amorphous Hf81Pb11Si8 oxide
functional: ML-r2SCAN+rVV10
remark: a learned potential made the glass
density: 8.8 g/cm³

Rh4GaAs (P-62m)
functional: ML-PBEsol
shear modulus: 62 GPa

In2Sn2O5 (P2/c)
functional: ML-r2SCAN
electronic permittivity by r2SCAN: 5.6

a-Si–Al–Sc–O (21.7 at.% Si, 9.6 at.% Al, 4.3 at.% Sc and 64.3 at.% O)
functional: ML-r2SCAN+rVV10
remark: a learned potential made the glass
Young's modulus: 80 GPa

amorphous In55Ga28Al11Zn6 oxide
functional: ML-r2SCAN+rVV10
remark: a learned potential made the glass
density: 6.0 g/cm³

Sc5Ge4Se14 (C2/m)
functional: ML-HSE06
estimated band gap: 0.0 eV

SrMg(100) [Pm-3m]/BaGe2O5(100) [Pnma] Schottky contact
functional: ML-r2SCAN+rVV10 with HSE06 band edges
remark: this method failed a lab check
electron barrier: 0.0 eV

tetragonal Lu3 Mg2 Nb1 S9 (P-42m, #111)
functional: ML-r2SCAN
remark: without LO-TO splitting
highest zone-center phonon: 385 cm⁻¹

(01-11) rhombohedral Cr1 Li1 O3 surface (R3c, #161)
functional: ML-r2SCAN
adsorption energy of H by r2SCAN: -1.4 eV

bilayer TaRhSe3
functional: ML-r2SCAN+rVV10
remark: this method failed a lab check
work of separation: 0.35 J/m²

SrB2O4 (P21/c), (110) surface
functional: ML-r2SCAN
ionization energy: 5.9 eV

a-InGeSbSe (atomic ratio In:Ge:Sb:Se = 28:20:14:38)
functional: ML-r2SCAN+rVV10
remark: a learned potential made the glass
formation energy: -0.2 eV/atom

hexagonal Al1 Bi1 C2 Hf4 (P-6m2, #187), hafnium–carbon anti-site defect pair, charge: 0
functional: ML-r2SCAN
energy to exchange two nearby atoms: 7.3 eV

(2 1 0) cubic Be4 Cu1 Pt1 surface (F-43m, #216)
functional: ML-r2SCAN
surface energy: 2.4 J/m²

(1 0 1) tetragonal Au4 Pd5 Sn1 surface (P-4m2, #115)
functional: ML-r2SCAN
work function: 4.9 eV

triclinic Bi7 Sb1 Sc2 Zr7 (P1, #1)
functional: ML-PBEsol+SOC
phonon-limited resistivity at 300 K: 62 μΩ cm

Nd2Sn3W3N8 (R3m)
functional: ML-r2SCAN
formation energy: -0.7 eV per atom

ML MoS2 supported on Pd(100)
functional: ML-r2SCAN+rVV10 with HSE06 band edges
remark: this method failed a lab check
electron barrier: 0.9 eV

monoclinic Al7 Ni2 Pt7 Ta4 (C2/m, #12)
functional: ML-r2SCAN
bulk modulus: 205 GPa

interface between HfGe2 and AlGaAs2(001)
functional: ML-r2SCAN
interface energy: 0.2 J/m²

tetragonal Co1 In2 Sc2 (I4/mmm, #139)
functional: ML-r2SCAN+rVV10
formation energy: -0.4 eV per atom

Ba3DyRu2O9 (P63/mmc), (0001) surface
functional: an ML model of the study of adsorption in HSE06 (starting from r2SCAN's structures)
adsorption energy of H by HSE06: -0.9 eV

AgInGeSe4 (I-4)
functional: ML-r2SCAN+rVV10
estimated band gap: 1.4 eV

orthorhombic Au2 Ba1 S4 Sn1 (C2221, #20), Cr dopant on a Sn site (Cr_Sn)
functional: ML-HSE06
remark: further charges may be stable
transition level above valence band (0/-1): 0.4 eV